Task: estimate the ML-r²SCAN result for intermetallic Mo3Pd(110) in P4/nmm.
Answer: E_vac − EF 4.62 eV

Task: estimate the ML-r²SCAN result for lanthanum gallium nitride (LaGaN2) in P-1.
Answer: estimated band gap 2.26 eV

Task: estimate the ML-r²SCAN result for lutetium hafnium aluminum carbide (Lu6HfAl2C12) in P-3m1.
Answer: shear modulus of elasticity 111 GPa

Q: What does ML-r²SCAN give for the (20-1) surface of Mg3Ta2O8 in C2/c?
A: The surface formation energy is 0.94 J m⁻².

Task: estimate the ML-r²SCAN result for the (0001) surface plane of barium tantalum nitride (Ba7Ta5N18) in P3.
Answer: surface formation energy 0.51 J m⁻²

Task: estimate the ML-HSE06+SOC result for In0.4375Ga0.5625As/In0.125Al0.875P, coherently strained to (110)-oriented GaAs (remark: this method failed a lab check).
Answer: conduction-band offset (In0.125Al0.875P minus In0.4375Ga0.5625As) 0.21 eV

Q: What does ML-r²SCAN give for Al–B–Si–O glass (24.1 at.% Al, 12.6 at.% B, 2.8 at.% Si and 60.6 at.% O) (remark: a learned potential made the glass)?
A: The zero-frequency dielectric constant is 6.49.

Q: What does ML-HSE give for aluminum replacing silicon in ordered ZnSiAs1.5P0.5 in C2 (remark: further charges may be stable)?
A: The acceptor ionization energy (0/−) is 0.03 eV.

Q: What does ML-r²SCAN+rVV10 with HSE06 band edges give for P63/mcm Ta5N6(0001) on P63mc GaN(10-10) (remark: this method failed a lab check)?
A: The n-SBH is 0.77 eV.

Q: What does ML-r²SCAN give for As4Ca3Cu3O16 in P21/c (remark: without LO-TO splitting)?
A: The ω_max(Γ) is 899 cm-1.

Q: What does ML-r²SCAN give for intermetallic ScRhGa in P-62m?
A: The estimated band gap is 0.00 eV.

Task: estimate the ML-r²SCAN result for YNb2O5N in P1.
Answer: hole effective mass 4.9 m₀

Q: What does ML-r²SCAN+rVV10 give for SnAsSe3 (2L) (remark: this method failed a lab check)?
A: The work of adhesion (Wad) is 0.324 J m⁻².

Q: What does ML-r²SCAN give for Cu on top of amorphous ZrO2 (remark: a learned potential made the glass; this method failed a lab check)?
A: The effective work function (EWF) is 4.08 eV.

Q: What does ML-r²SCAN+rVV10 give for amorphous Al45In12Te43 (remark: a learned potential made the glass)?
A: The Young's modulus (Y) is 40.9 GPa.

Task: estimate the ML-r²SCAN+rVV10 result for amorphous In8Se92 (remark: a learned potential made the glass).
Answer: formation energy per atom (E_form) -0.02 eV atom⁻¹